Predictions of a model fitted to DFT (not calculations):

NaRhPdP (P4/mmm), (115) surface
functional: ML-GGA-PBEsol
E_surf: 0.9 J/m^2

Ta₃Tm (R3̄m)
functional: ML-r²SCAN
enthalpy of formation: 0.1 eV atom⁻¹

AuKSe (Cmcm)
functional: ML-r²SCAN+rVV10
remark: without LO-TO splitting
maximum zone-center phonon frequency (no LO-TO splitting): 233 cm-1

Zr₂LuN₃ (P3̄m1), Lu and Zr on each other's sites, charge: 0
functional: ML-r²SCAN
defect formation energy E_form of a closely spaced antisite pair: 0.0 eV

C30H30Dy2N2O16 (P-1)
functional: ML-r²SCAN and r²SCAN+rVV10
static k value: 4.6

Fm-3m CaF2(110) on P21/c SrNb2O6(010)
functional: ML-r²SCAN+rVV10 with HSE06 band edges
VBM of the film relative to the substrate: -2.3 eV

interface of Cd₀.₆₂₅Zn₀.₃₇₅Se with Ga₀.₉₃₇₅In₀.₀₆₂₅Sb, pseudomorphic on InP(001)
functional: ML-HSE06 with spin–orbit coupling
remark: this method failed a lab check
CBM of the second layer relative to the first layer: 0.6 eV

ZrRu2 on ZnS(110)
functional: ML-r²SCAN
γ_int: 0.3 J/m^2